| formula | space group | method | remark | highest-frequency Γ mode without LO–TO splitting [cm^-1] |
|---|---|---|---|---|
| MgSe | Fm-3m | ML-r2SCAN+rVV10 | without LO-TO splitting | 188 |
| GaTb$_{4}$KSb$_{2}$S$_{11}$ | R$\bar{3}$m, no. 166 | ML-DFT (r2SCAN) | without LO-TO splitting | 351 |